Formula  Symmetry  Case  Functional  Remark  Result
Hf$_3$Au/amorphous HfSiO$_4$ interface  -  -  ML-r²SCAN  a learned potential made the glass  unrelaxed W$_{ad}$ 2.56 J/m^2
Mg$_3$Cu$_2$S$_4$  R$\bar{3}$m  -  ML-DD-r²SCANH with spin-orbit coupling  -  estimated electronic band gap 3.06 eV
RbAg2NbS4  I222  -  ML-HSE  -  estimated electronic band gap 1.60 eV
FeAsP  P2/m  neutral vacancy on the iron sublattice (VFe), Fe-rich  ML-r²SCAN+rVV10  -  ΔE$_f$ 2.87 eV
η′-Cu$_6$Sn$_5$(100)/orthorhombic SrCaGe(100) contact  -  -  ML-r²SCAN+rVV10 with HSE06 band edges  this method failed a lab check  n-type barrier height 0.49 eV
In2BrP  Pmn21  -  ML-r²SCAN  -  average LTC at room temperature excluding isotope scattering, from r2SCAN Boltzmann transport calculations 1.83 W/mK
Au(111)/1L-SnS$_2$ contact  -  -  ML-r²SCAN+rVV10 with HSE06 band edges  this method failed a lab check  n-type barrier height 0.17 eV
MoScZr  Imma  (103) surface plane  ML-r²SCAN  -  surface energy per unit area 1.77 J/m^2
amorphous S$_{0.59}$Te$_{0.36}$Ge$_{0.05}$  -  -  ML-r²SCAN+rVV10  a learned potential made the glass  Young's modulus E 15.1 GPa
Ga$_{10}$ZnPdIn$_4$  Pmmm  (011) surface plane  an ML model of the study of adsorption in HSE06 (starting from r²SCAN+rVV10's structures)  -  CO adsorption energy (HSE06) -0.22 eV
AlNiTa$_4$  P4/nbm  -  ML-r²SCAN  -  bulk modulus B$_0$ 206 GPa
Zn$_4$Ce$_5$Pd$_2$  P2/m  -  ML-r²SCAN  -  estimated electronic band gap 0.00 eV